{"compound": "Ge14H13LaF6N5P", "space_group": "P-1", "method": "ML-HSE06", "estimated band gap [eV]": 2.8}
{"compound": "Sr3Ag3SbAs2", "space_group": "P-62m", "method": "ML-HSE06", "estimated band gap [eV]": 0.1}
{"compound": "Al6Ge4O15", "space_group": "R3", "method": "ML-HSE06", "estimated band gap [eV]": 5.3}
{"compound": "IrTl3Cl6", "space_group": "P21/c", "method": "ML-HSE06", "estimated band gap [eV]": 3.0}
{"compound": "GaTeCl", "space_group": "P-3m1", "method": "an ML model of an optimally tuned hybrid with spin-orbit coupling", "estimated band gap [eV]": 3.0}
{"compound": "MnZn2F6", "space_group": "P42/mnm", "method": "ML-HSE06", "estimated band gap [eV]": 4.3}
{"compound": "NiPtP4", "space_group": "P-1", "method": "ML-HSE06", "estimated band gap [eV]": 0.5}
{"compound": "Sn2BeO5", "space_group": "P21/c", "method": "ML-HSE06", "estimated band gap [eV]": 3.6}
{"compound": "AgHg2GaS4", "space_group": "P-42m", "method": "ML-HSEsol", "estimated band gap [eV]": 1.1}
{"compound": "Ag4In5VMgY7", "space_group": "P3m1", "method": "ML-HSE06", "estimated band gap [eV]": 0.0}
{"compound": "LaSeCl", "space_group": "P4/nmm", "method": "ML-HSE06", "estimated band gap [eV]": 2.0}
{"compound": "BiSO3·3H2O", "space_group": "P21/c", "method": "ML-HSE06", "estimated band gap [eV]": 4.9}
{"compound": "NaMoAsS", "space_group": "R3m", "method": "ML-HSE06", "estimated band gap [eV]": 1.2}
{"compound": "Ag2Ga8USe5", "space_group": "P21/c", "method": "ML-HSE06", "estimated band gap [eV]": 0.0}
{"compound": "CuZrTiSe4", "space_group": "Imma", "method": "ML-HSE06", "estimated band gap [eV]": 0.0}
{"compound": "Ru3LaC", "space_group": "Pm-3m", "method": "ML-HSE06", "estimated band gap [eV]": 0.0}